Estimated by a model fitted to DFT

surrogate DFT-HSE06 run on monoclinic HfO₂, Nb_Hf–Zr_Hf pair finished: binding energy (positive if they attract) (between neutral defects) = 0 eV
ML-estimated DFT-HSE06 run on 2H-MoS₂, In_Mo–Nb_Mo pair finished: binding energy (positive if they attract) (In_Mo(-1) + Nb_Mo(-1) → In_Mo–Nb_Mo(-2)) = -0.49 eV
ML-predicted DFT-HSE06 run on 4H-SiC (P63mc), Mg on Si's site next to interstitial N finished: binding energy (positive if they attract) (Mg_Si(-1) + N_i(+1) → Mg_Si–N_i(0)) = 2.12 eV
ML-estimated DFT-HSE06 run on hexagonal BN, F_N–O_N pair (remark: shallow levels aren't counted) finished: transition level above valence band (+1/0) = 3.84 eV
ML-predicted DFT-HSE06 run on rutile GeO₂, Br_O–V_O pair (remark: shallow levels aren't counted) finished: transition level above valence band (+3/+1) = 2.17 eV
ML-predicted DFT-HSE06 run on monoclinic ZrO₂ (P2₁/c), nitrogen hopping between interstitial positions, q=+5 finished: migration barrier = 1.53 eV
estimated DFT-HSE06 run on bixbyite In₂O₃, Sr_In–Cuᵢ pair (remark: shallow levels aren't counted) finished: transition level above valence band (+1/0) = 1.87 eV
ML-predicted DFT-HSE06 run on AlN, Coᵢ–Nᵢ pair (remark: shallow levels aren't counted) finished: transition level above valence band (+3/+2) = 0.56 eV
ML-estimated DFT-HSE06 run on zircon-type HfSiO₄, In_Si–Na_Si pair finished: binding energy (positive if they attract) (Fermi level at mid-gap) = -0.92 eV
estimated DFT-HSE06 run on α-Al2O3 (R-3c), Re on Al's site next to interstitial O finished: binding energy (positive if they attract) (between neutral defects) = 2.57 eV
surrogate DFT-r2SCAN run on ZnO, zirconium–vacancy pair moving on the zinc sublattice, q=0 finished: migration barrier = 1.46 eV
surrogate DFT-r2SCAN run on zinc-blende BAs (F4̄3m), calcium–vacancy pair moving on the boron sublattice, q=-2 finished: migration barrier = 3.67 eV
estimated DFT-HSE06 run on diamond cubic Si (Fd-3m), interstitial Co next to interstitial Si finished: binding energy (positive if they attract) (Co_i(+1) + Si_i(0) → Co_i–Si_i(+1)) = 1.04 eV
surrogate DFT-HSE06 run on alpha-quartz SiO₂, Be_Si–Oᵢ pair (remark: shallow levels aren't counted) finished: transition level below conduction band (0/-1) = 5.13 eV
ML-predicted DFT-HSE06 run on β-Ga₂O₃ (C2/m), Te_O–Y_Ga pair finished: binding energy (positive if they attract) (Te_O(0) + Y_Ga(0) → Te_O–Y_Ga(0)) = -0.08 eV
estimated DFT-HSE06 run on Ge, P_Ge–Liᵢ pair finished: binding energy (positive if they attract) (Fermi level at mid-gap) = -0.38 eV
ML-estimated DFT-HSE06 run on orthorhombic Si₂N₂O (Cmc2₁), N_O–Y_Si pair (remark: shallow levels aren't counted) finished: transition level above valence band (+1/0) = 1.09 eV
estimated DFT-HSE06 run on GaSb, Y_Ga–V_Sb pair finished: binding energy (positive if they attract) (Fermi level at the valence band's top) = 0.71 eV
ML-estimated DFT-HSE06 run on rutile SnO₂ (P4₂/mnm), Ga_Sn–Sc_Sn pair finished: binding energy (positive if they attract) (Ga_Sn(-1) + Sc_Sn(-1) → Ga_Sn–Sc_Sn(-2)) = -0.34 eV
estimated DFT-HSE06 run on ZrSiO4 (I41/amd), Sn on Si's site next to interstitial Cr finished: binding energy (positive if they attract) (between neutral defects) = 0.63 eV
ML-estimated DFT-HSE06 run on GaN, C_Ga–Cl_N pair finished: binding energy (positive if they attract) (C_Ga(+1) + Cl_N(0) → C_Ga–Cl_N(+1)) = 2.11 eV
estimated DFT-HSE06 run on fluorite-type CaF₂ (Fm3̄m), nitrogen–vacancy pair moving on the fluorine sublattice, q=+1 finished: migration barrier = 1.24 eV
surrogate DFT-HSE06 run on HfZrO4 (Pc), Ga on Zr's site next to O on Zr's site, an ordered alloy finished: binding energy (positive if they attract) (Ga_Zr(-1) + O_Zr(-2) → Ga_Zr–O_Zr(-3)) = 0.26 eV
surrogate DFT-HSE06 run on alpha-SnO (P4/nmm), In_Sn–S_O pair (remark: shallow levels aren't counted) finished: transition level above valence band (0/-1) = 0.24 eV